Estimates, from a fitted model

# ML-estimated Debye temperature [K]; ML-estimated bulk modulus [GPa]
Re0.14V0.86 393 198
CaGe2Ru2 308 107
MnPd0.5Au1.5Zn 201 120
RbEuCl4 166 21.0
SbV2Si4 531 138
Ba0.7K0.3SbO3 [Pm-3m] 458 134
ScB2Ir 507 244
PrPt1.09Zn0.91 192 98
Ag2Sb 186 73
YNbSnBiP2 260 85
LaP12Ir4 439 181
In9Ir2 [P21/c] 206 78
AgTaTiVZr 264 128
Eu2BN2Cl 258 56
YCr6Si6 652 148
Mn3Ge2Te6 156 28.3